Surrogate-model predictions for possibly hypothetical materials

crystal & space group & functional & remark & highest zone-center phonon frequency [cm⁻¹] \\
\hline
FeSc8V7O32 & P1 & ML-DFT (r2SCAN) & without LO-TO splitting & 916 \\
strontium chromate(VI) & C2/m & ML-hybrid DFT (HSE06) & without LO-TO splitting & 1021 \\